compound, symmetry, system, functional, remark, result
Na5Ag3S4, Pccm, (110) surface, ML-DFT-r2SCAN, -, ionization potential 4.05 eV
amorphous Si80Hf20 oxynitride with 65% N, -, -, ML-DFT-r2SCAN, a learned potential made the glass, static dielectric constant 9.7
MoSeS, P63mc, interstitial H, "an ML model of the study of a defect (r2SCAN+rVV10, against HSE06's band edges)", further charges may be stable, "defect's formation energy in mid-gap, under the growth that favours it 1.88 eV"
triclinic Zn₈Ti₇SiN₁₆, "P1, triclinic", "neutral missing N atom, N-rich", ML-DFT-r2SCAN, -, formation energy 3.24 eV
a-GeO₂-Al₂O₃ (molar ratio 88.9:11.1), -, -, ML-r2SCAN+rVV10, a learned potential made the glass, formation energy -1.97 eV/atom
triclinic P₃₀H₄₄N₂S₄, "P1̄, triclinic", -, ML-DFT-HSE06, -, estimated band gap 3.68 eV
tetragonal Ag₂HgSiS₄, "I4̄2m, tetragonal", "Sn substitutional on S, in the growth that favours it most", ML-r2SCAN with HSE06 band edges, further charges may be stable, formation energy with Fermi level in mid gap 2.16 eV
Ge(111) covered by HfRh, -, -, ML-DFT-r2SCAN, -, interface energy 0.22 J/m²
GaAs0.5625Sb0.4375/In0.625Al0.375As on In0.625Al0.375As(001), -, -, ML-HSE06 with spin–orbit coupling, this method failed a lab check, hole barrier from the first layer into the second 0.57 eV
P42/mnm RuO2(100) on Pm-3m SrZrO3(100), -, -, ML-r2SCAN+rVV10, this method failed a lab check, work of separation 1.50 J/m²
Hf4Ta2Ga3C3, P1, -, ML-DFT-r2SCAN, -, resistivity at 300 K 36.0 μΩ cm
orthorhombic Ga₆Co₆Cu₂Ni₅Pd₅ (213) surface, "Pmmn, orthorhombic", -, ML-r2SCAN+rVV10, -, work function 4.80 eV
monoclinic (H₃O)In(HYbO₃)₂, "Cm, monoclinic", -, ML-r2SCAN+rVV10, -, mean electron effective mass 41 electron masses
orthorhombic Sc₃SbO₇, "Cmcm, orthorhombic", "vacancy-mediated Sc self-diffusion, ion charge: 3, path: the easiest", ML-HSE06 on a learned potential's paths, -, migration barrier 2.09 eV
monolayer BiOBr on ZrTe2, -, -, ML-r2SCAN+rVV10 with HSE06 band edges, this method failed a lab check, electron barrier 0.13 eV
monoclinic HfVSe₄, "P2/m, monoclinic", -, ML-r2SCAN+rVV10, -, formation energy -1.15 eV per atom